Within ML-r²SCAN, Y4Pd15Bi (space group P4/mmm, tetragonal) is found to have a formation energy of -0.76 eV per atom. The (111) face of TlSI (space group Pmmn, orthorhombic) was studied in ML-r2SCAN+rVV10, where its ionization potential equals 5.90 eV. Within ML-r²SCAN, a dilute Mn solute in Ti (space group P63/mmc) is found to have a heat of solution from its element of 0.12 eV. MgSe/In0.9375Ga0.0625P on InP(001) was studied in ML-HSE06+SOC (remark: this method failed a lab check), where its electron barrier from the first layer into the second equals -0.80 eV.